Output of a DFT surrogate for known or invented materials (not calculations)

## monolayer TiS3 on Ti2CCl2
ML-r2SCAN+rVV10 with HSE06 band edges results
remark: this method failed a lab check
n-type Schottky barrier height: 0.33 eV

## interface of cadmium selenide with ZnxCd1−xTe (x = 0.4375), (001) orientation, at the in-plane lattice constant of InP
ML-HSE06 + SOC results
remark: this method failed a lab check
VBM of CdSe relative to Zn0.4375Cd0.5625Te: -1.00 eV

## tungsten disulfide (0001) [P63/mmc] on praseodymium oxytelluride (101) [I4/mmm]
ML-r2SCAN+rVV10 with HSE06 band edges results
remark: 4f levels left out
VBM of WS2 relative to Pr2O2Te: -1.13 eV

## interface of ZnxMg1−xTe (x = 0.8125) with InxAl1−xAs (x = 0.25), (001) orientation, at the in-plane lattice constant of In0.75Al0.25As
ML-HSE06 + SOC results
remark: this method failed a lab check
VBM of Zn0.8125Mg0.1875Te relative to In0.25Al0.75As: 0.14 eV